Estimated by a model fitted to DFT

{"formula": "AgCl(100) deposited on cubic CuI(100)", "xc": "ML-r²SCAN+rVV10", "ideal work of separation [J m-2]": 0.38}
{"formula": "As(0001) deposited on TmMg(110)", "xc": "ML-r²SCAN+rVV10", "ideal work of separation [J m-2]": 1.97}
{"formula": "ZrW2(110) deposited on hexagonal GaN(11-20)", "xc": "ML-r²SCAN+rVV10", "remark": "this method failed a lab check: work of separation", "ideal work of separation [J m-2]": 3.29}
{"formula": "ScB2(10-11) deposited on NbRu(101)", "xc": "ML-r²SCAN+rVV10", "ideal work of separation [J m-2]": 4.82}